amorphous SiO₂/HfO₂ with a mixed-oxide dipole layer (50% Nb, 50% Tm, 10.9×10¹⁴ cations/cm²)
functional: ML-DFT (r2SCAN)
remark: a learned potential made the glass; this method failed a lab check; the HfO2 is largely crystalline
threshold voltage shift ΔV_th: -0.078 V

a-SiO₂/(Sr,Ge)O_x/a-HfO₂ (Sr:Ge = 75:25 in the interlayer)
functional: ML-DFT (r2SCAN)
remark: a learned potential made the glass; this method failed a lab check; the HfO2 is largely crystalline
threshold voltage shift ΔV_th: -0.923 V

a-SiO₂/(Ba,La)O_x/a-HfO₂ (Ba:La = 50:50 in the interlayer)
functional: ML-DFT (r2SCAN)
remark: a learned potential made the glass; this method failed a lab check; the HfO2 is largely crystalline
threshold voltage shift ΔV_th: -1.063 V

a-SiO₂/InO_x/a-HfO₂
functional: ML-DFT (r2SCAN)
remark: a learned potential made the glass; this method failed a lab check; the HfO2 is largely crystalline
threshold voltage shift ΔV_th: -0.168 V

a-SiO₂/WO_x/a-HfO₂
functional: ML-DFT (r2SCAN)
remark: a learned potential made the glass; this method failed a lab check; the HfO2 is largely crystalline
threshold voltage shift ΔV_th: -0.222 V

a-SiO₂/(Y,U)O_x/a-HfO₂ (Y:U = 75:25 in the interlayer)
functional: ML-DFT (r2SCAN)
remark: a learned potential made the glass; this method failed a lab check; the HfO2 is largely crystalline
threshold voltage shift ΔV_th: -0.282 V

a-SiO₂/(Mo,Pa)O_x/a-HfO₂ (Mo:Pa = 75:25 in the interlayer)
functional: ML-DFT (r2SCAN)
remark: a learned potential made the glass; this method failed a lab check; the HfO2 is largely crystalline
threshold voltage shift ΔV_th: -0.256 V

a-SiO₂/(Mg,Rb)O_x/a-HfO₂ (Mg:Rb = 75:25 in the interlayer)
functional: ML-DFT (r2SCAN)
remark: a learned potential made the glass; this method failed a lab check; the HfO2 is largely crystalline
threshold voltage shift ΔV_th: -0.859 V

a-SiO₂/(Pa,Po)O_x/a-HfO₂ (Pa:Po = 75:25 in the interlayer)
functional: ML-DFT (r2SCAN)
remark: a learned potential made the glass; this method failed a lab check; the HfO2 is largely crystalline
threshold voltage shift ΔV_th: -0.605 V

a-SiO₂/NdO_x/a-HfO₂
functional: ML-DFT (r2SCAN)
remark: a learned potential made the glass; this method failed a lab check; the HfO2 is largely crystalline
threshold voltage shift ΔV_th: -0.574 V

amorphous SiO2/HfO2 with an oxide layer of Ga, at 3.6×10¹⁴ cations/cm²
functional: ML-DFT (r2SCAN)
remark: a learned potential made the glass; this method failed a lab check; the HfO2 is largely crystalline
threshold voltage shift ΔV_th: 0.134 V

a-SiO₂/(Tm,La)O_x/a-HfO₂ (Tm:La = 75:25 in the interlayer)
functional: ML-DFT (r2SCAN)
remark: a learned potential made the glass; this method failed a lab check; the HfO2 is largely crystalline
threshold voltage shift ΔV_th: -0.359 V

a-SiO₂/(Ge,Mo)O_x/a-HfO₂ (Ge:Mo = 75:25 in the interlayer)
functional: ML-DFT (r2SCAN)
remark: a learned potential made the glass; this method failed a lab check; the HfO2 is largely crystalline
threshold voltage shift ΔV_th: -0.145 V

amorphous SiO2/HfO2 with an oxide layer of 75% Ta and 25% Ag
functional: ML-DFT (r2SCAN)
remark: a learned potential made the glass; this method failed a lab check; the HfO2 is largely crystalline
threshold voltage shift ΔV_th: -0.496 V

a-SiO₂/(Y,Pb)O_x/a-HfO₂ (Y:Pb = 75:25 in the interlayer)
functional: ML-DFT (r2SCAN)
remark: a learned potential made the glass; this method failed a lab check; the HfO2 is largely crystalline
threshold voltage shift ΔV_th: -0.564 V

a-SiO₂/(Sn,Pr)O_x/a-HfO₂ (Sn:Pr = 75:25 in the interlayer)
functional: ML-DFT (r2SCAN)
remark: a learned potential made the glass; this method failed a lab check; the HfO2 is largely crystalline
threshold voltage shift ΔV_th: -0.182 V